# Estimates from a network trained on simulations for known or invented materials

We ran ML-r²SCAN with HSE06 band edges on a film of Ni3Sb on AlGaN2 (000-1) (remark: this method failed a lab check) and found that its φ_Bn is 2.47 eV.

When a film of TaNi3 on Si (111), with As segregation is calculated with ML-r²SCAN with HSE06 band edges (remark: this method failed a lab check), the φ_Bn is 0.45 eV.

We ran ML-r²SCAN with HSE06 band edges on ZrAl3 on diamond(001) (remark: this method failed a lab check) and found that its φ_Bn is 4.14 eV.

We ran ML-r²SCAN with HSE06 band edges on TiZn2 on AlN(000-1) (remark: this method failed a lab check) and found that its φ_Bn is 2.56 eV.

We ran ML-r²SCAN with HSE06 band edges on ErPt2 on GaP(001) (remark: this method failed a lab check; 4f levels left out) and found that its φ_Bn is 0.98 eV.

We ran ML-r²SCAN with HSE06 band edges on a film of VFe on GaN (0001) (remark: this method failed a lab check) and found that its φ_Bn is 0.50 eV.

When a film of HfOs on AlP (001) is calculated with ML-r²SCAN with HSE06 band edges (remark: this method failed a lab check), the φ_Bn is 0.51 eV.

We ran ML-r²SCAN with HSE06 band edges on IrSn on Ge(111) (remark: this method failed a lab check) and found that its φ_Bn is 0.70 eV.